Values estimated by a neural network for known or invented materials (not simulated directly)

[ML-r²SCAN+rVV10] Ag2CdSiS2Se2 in C2: bulk modulus K = 56 GPa
[ML-DFT (r2SCAN)] PdCu3Al2 in No. 70: bulk modulus K = 156 GPa
[ML-DFT (r2SCAN)] Y2Mg2Cu in Ibam: bulk modulus K = 48.4 GPa
[ML-DFT (r2SCAN)] YZrRe3Os in R3m: bulk modulus K = 240 GPa